Values estimated by a neural network for possibly hypothetical materials

* Zn2Be8Se7O3 [P1]: ML-r²SCAN+rVV10, without spin-orbit coupling, over all directions mean electron mass 0.41 m_e
* LaYO₃ [Pnma]: ML-r²SCAN mean electron mass 3.9 m_e
* K₃NaMgCl₆ [R-3c]: ML-r²SCAN+rVV10 mean electron mass 0.43 m_e
* Ra2CoNbO6 [I4/mmm]: ML-r²SCAN+U mean electron mass 5.5 m_e
* NaMoYO₅ [P2₁/c]: ML-r²SCAN mean electron mass 5.7 m_e
* Ca₂Ru₃O₈ [C2/m]: ML-r²SCAN mean electron mass 5.9 m_e
* Cu₃Si₂Ge₂I₆O₂₅ [Pbcm]: ML-r²SCAN mean electron mass 9.5 m_e
* C₃H₆N₁₀O₂ [Pc]: ML-r²SCAN+rVV10 mean electron mass 10.1 m_e